Ti3TaSn2C3 [P21/m] | ML-revTPSS | ΔEf: -0.7 eV per atom
a-SiO2/a-HfO2 heterostructure with a ternary oxide interlayer of 75 cation% Ta and 25 cation% P | ML-r²SCAN (remark: a learned potential made the glass; this method failed a lab check; the HfO2 is largely crystalline) | shift in threshold voltage: -0.31 V
P42/mnm MgF2(100)/Fm-3m SrS(100) heterostructure, coincidence cell 2 | ML-r2SCAN+rVV10 with HSE06 band edges | valence-band edge of the film above that of the substrate: -5.4 eV
Tl2(SeO3)3 [P21/c, #14], (10-1) surface | ML-r²SCAN | ionization energy: 7.2 eV
RuO2(110)–monolayer WSe2 interface | ML-r2SCAN+rVV10 | unrelaxed W_sep: 0.4 J/m^2
Y2Ni(SO4)2(SiO3)2 [P-1] | ML-r2SCAN and HSE06 | static k value: 8
intermetallic La3Pd4Y4 [Immm, #71] | ML-r²SCAN | predicted band-gap energy: 0.0 eV
monolayer ZrNCl on Ru(10-11) | ML-r2SCAN+rVV10 | unrelaxed W_sep: 0.5 J/m^2
amorphous Ga61Cu18Al17Ti4 oxide | ML-r²SCAN (remark: a learned potential made the glass) | static dielectric constant: 11
BaBrF5 [P21/m, #11] | ML-HSE06 | predicted band-gap energy: 5.3 eV
film of Ga3Al on a-HfO2 | ML-r²SCAN (remark: a learned potential made the glass) | rigid work of separation: 1.5 J/m^2
barium bismuth niobium selenide Ba4BiNbSe2 [P2/m, #10] | ML-r2SCAN+rVV10 | G-modulus: 16 GPa
Ca3Ga2O6 [R-3] | ML-r²SCAN | ε_elec from r2SCAN: 3.3
francium potassium silver fluoride FrKAgF6 [Cm, #8], 300 K | ML-r²SCAN | kL (no isotope scattering): 0.8 W m⁻¹ K⁻¹
calcium lutetium phosphide Ca3Lu2P4 [C2/c, #15], phosphorus vacancy (VP) | ML-r2SCAN with HSE06 band edges (remark: further charges may be stable) | (+/0) level relative to the valence band maximum: 1.2 eV
yttrium aluminum nitride YAl7N8 [Cm, #8], nitrogen-on-aluminum antisite defect (NAl) | ML-HSE06 (remark: further charges may be stable) | (0/-) level relative to the valence band maximum: 2.5 eV
β-In0.25Al0.75GaO3/β-Ga0.5Al1.5O3 interface on a (001) β-Ga2O3 substrate | an ML model of a dielectric-dependent hybrid + spin-orbit coupling (remark: this method failed a lab check) | valence-band edge of the first layer above that of the second layer: 0.3 eV
dysprosium bismuth telluride DyBiTe [Pnma, #62] | ML-HSE06 (remark: 4f levels left out) | predicted band-gap energy: 0.1 eV
tantalum tin boride Ta3SnB2 [P63/mmc, #194] | ML-r²SCAN | predicted band-gap energy: 0.0 eV
intermetallic CaLa4Pt4 [Amm2, #38] | ML-r²SCAN | G-modulus: 21 GPa
amorphous Zr19Ta55Se26 | ML-r2SCAN+rVV10 (remark: a learned potential made the glass) | E: 107 GPa
Ba0.5Ca0.5Hf0.25Sn0.75O3/Pb0.5Ca0.5SnO3 interface on a (001) KTa0.5Nb0.5O3 substrate | an ML model of a dielectric-dependent hybrid + spin-orbit coupling (remark: this method failed a lab check) | conduction-band edge of the second layer above that of the first layer: -0.4 eV
amorphous Ga65Sn35 oxide | ML-r²SCAN (remark: a learned potential made the glass) | static dielectric constant: 13
barium lutetium oxide Ba3Lu2O6 [I4/mmm, #139], (310) surface | ML-PBEsol | ionization energy: 3.7 eV